crystal, symmetry, case, method, remark, result
Al0.1875Ga0.8125N/In0.0625Al0.25Ga0.6875N on AlN(10−10), -, -, ML-HSE06 with spin–orbit coupling, this method failed a lab check, valence band step from the second layer to the first layer -0.08 eV
FeF3(20-1) surface, "C2/m, no. 12", from the bulk band edges, ML-r²SCAN+U+rVV10, -, IP 11.21 eV
monolayer Bi2Se3 on Mo(110), -, -, ML-r²SCAN+rVV10, -, unrelaxed W_sep 4.78 J m⁻²
AgScHfO4, Pmc21, (010) surface, ML-r2SCAN meta-GGA, -, surface energy σ 0.98 J m⁻²
Fm-3m LiF(100)/F-43m HoNiSb(110), -, -, ML-r²SCAN+rVV10 with HSE06 band edges, 4f levels left out, valence band step from the substrate to the film -6.96 eV
La3Ti3V2Se5, "P-43m, no. 215", -, ML-r²SCAN+rVV10, -, shear elastic modulus 42.5 GPa
InMn3N5, "Cm, no. 8", -, ML-r2SCAN meta-GGA, -, estimated VBM–CBM gap 0.00 eV
Ni7PtSi8(11-2) surface, "P-1, no. 2", -, ML-r2SCAN meta-GGA, -, surface energy σ 1.74 J m⁻²
RbC6O2Br4, "P2_12_12_1, no. 19", -, ML-HSE06 hybrid DFT, -, ε_inf 3.08
"LaScO3/K0.5Na0.5NbO3, coherently strained to (001)-oriented Ba0.5Sr0.5TiO3", -, -, an ML model of a dielectric-dependent hybrid with spin–orbit coupling, this method failed a lab check, conduction band step from the first layer to the second layer -3.19 eV
BL LuScTe3, -, -, ML-r²SCAN+rVV10, this method failed a lab check, interlayer separation energy 0.282 J m⁻²
"Nb3Ir on Si(111), with segregated Se", -, -, ML-r2SCAN meta-GGA, -, areal energy density of the interface 0.26 J m⁻²